Surrogate-model predictions

* Cmcm ScGe2(010) on I4/mmm Gd2BiO2(103): ML-r²SCAN+rVV10 work of separation 1.65 J/m²